{"compound": "LuBi3O6", "space_group": "P21/c", "system": "(101) surface", "method": "ML-r2SCAN", "ionization potential [eV]": 4.82}
{"compound": "CuY2GeO6", "space_group": "#12", "system": "(20-1) surface plane", "method": "ML-r2SCAN", "ionization potential [eV]": 5.92}
{"compound": "TiMg16Ge7Si8N32", "space_group": "#5", "system": "(10-3) surface plane", "method": "ML-r2SCAN", "ionization potential [eV]": 4.76}
{"compound": "Cd3ZnSe4", "space_group": "I-42m", "system": "(102) surface", "method": "ML-r²SCAN+rVV10", "ionization potential [eV]": 5.97}
{"compound": "FeAgSe2", "space_group": "#122", "system": "(101) surface plane", "method": "ML-r2SCAN", "ionization potential [eV]": 5.75}
{"compound": "BaCa2O3", "space_group": "P-3m1", "system": "(10-12) surface", "method": "ML-r2SCAN", "ionization potential [eV]": 3.68}
{"compound": "TlAl8Be2SbS16", "space_group": "#15", "system": "(10-1) surface plane", "method": "ML-r²SCAN+rVV10", "ionization potential [eV]": 5.69}
{"compound": "SnTi3Mn2O12", "space_group": "#35", "system": "(100) surface plane", "method": "ML-PBEsol", "ionization potential [eV]": 7.33}
{"compound": "TaSbO4", "space_group": "#36", "system": "(041) surface plane", "method": "ML-r2SCAN", "ionization potential [eV]": 6.64}
{"compound": "ZnGeWO6", "space_group": "Fmmm", "system": "(111) surface", "method": "ML-r2SCAN", "ionization potential [eV]": 7.73}
{"compound": "Cu6As4S9", "space_group": "#4", "system": "(101) surface plane", "method": "ML-r²SCAN+rVV10", "ionization potential [eV]": 5.00}
{"compound": "NbInBa2O6", "space_group": "#225", "system": "(110) surface plane", "method": "ML-r2SCAN", "ionization potential [eV]": 5.81}